Machine-learning estimates, not calculations

formula; functional; remark; result
Ir(100) covered by Y5Si3(0001); ML-r2SCAN+rVV10; -; work of separation per unit area 5.06 J/m^2
Nb3Au(110) covered by Ti2AlN(0001); ML-r2SCAN+rVV10; -; work of separation per unit area 4.51 J/m^2
V8N(100) covered by Na(110); ML-r2SCAN+rVV10; -; work of separation per unit area 1.34 J/m^2
Ce(111)/TaSi2(10−11) stack; ML-r2SCAN+rVV10; this method has passed no lab check, and failed one on pairs that react; interface separation energy 3.05 J/m^2
MoB2(10-14) covered by TaB2(0001); ML-r2SCAN+rVV10; -; work of separation per unit area 5.02 J/m^2
cubic CdS(100) covered by ZrCoBi(100); ML-r2SCAN+rVV10; -; work of separation per unit area 1.89 J/m^2
CdCl2(0001) covered by cubic GaN(111)A; ML-r2SCAN+rVV10; -; work of separation per unit area 0.68 J/m^2
Ag(111) covered by hexagonal NbN(10-12); ML-r2SCAN+rVV10; -; work of separation per unit area 2.58 J/m^2